All values below are estimates from a machine-learned model of what the named method would give, not calculations or measurements. Some random noise has been added.

When the Co(0001)/Ta<sub>2</sub>O<sub>5</sub>(100) interface after the addition of an amount of sulfur equivalent to 0.13 ML (remark: not checked against measurements) is treated with estimated r²SCAN, the work of separation (relaxed separated slabs minus the joined interface, per unit area, with the impurity on its preferred side) is 0.21 J m⁻².
The entry for the complex formed when interstitial molybdenum joins the vacancy-centred Ga3V cluster in Ge (remark: all defects neutral) records the estimated HSE06 stepwise interstitial binding energy as 2.6 eV.
Result for the aluminum–germanium complex (Al_i–Ge_Y) in cubic Y2O3, estimated HSE06 level, pair binding energy (neutral pair from neutral constituents, energy released on pairing): 2.7 eV.
With estimated r²SCAN, the relaxed work of separation (impurity left on the energetically preferred surface) for the W(110)/N-terminated tungsten carbide-type TaN(10-12) stack with 4.7e14 atoms/cm² of boron between the layers (remark: not checked against measurements) is 3.1 J m⁻².
